## Al₂S₆H₂O₄·2H₂O (space group C2/m)
ML-DFT-r2SCAN results
optical permittivity ε_opt: 3.11

## SrSm2PtO5 (space group P4/mbm)
ML-DFT-HSE06 results
optical permittivity ε_opt: 4.70

## LaInS2 (space group R3m)
ML-DFT-r2SCAN results
optical permittivity ε_opt: 7.42

## MgHfF₆ (space group Fm3̄m)
ML-DFT-r2SCAN results
optical permittivity ε_opt: 1.92

## barium gallate (BaGa₂O₄) (space group Ama2)
ML-PBEsol+U results
optical permittivity ε_opt: 3.44

## Cs4NaSnWO3F9 (space group R3m)
ML-DFT-r2SCAN results
optical permittivity ε_opt: 2.38

## Na₃LuLa₂(P₂S₆)₃ (space group P1)
ML-DFT-r2SCAN results
electronic part of the relative permittivity at the r²SCAN level: 4.89

## CaMnSi2N4 (space group Pmn21)
ML-DFT-r2SCAN results
electronic part of the relative permittivity at the r²SCAN level: 4.95